ML-r2SCAN+rVV10 gives P2Sn2Sr (P63/mmc, No. 194) an electron band mass of 0.33 m_e.

ML-DFT-r2SCAN gives AlGe3Ni4Y2 (P-4m2, No. 115) an E_form of -0.73 eV/atom.

ML-DFT-HSE06 predicts that a native antimony interstitial in Li11Sb5Ti (Cm, No. 8) (remark: further charges may be stable) has an acceptor ionization energy (0/-) of 0.34 eV.

ML-r2SCAN+rVV10 predicts that RbNbSn2S6 (P-3) has a G-modulus of 13.2 GPa.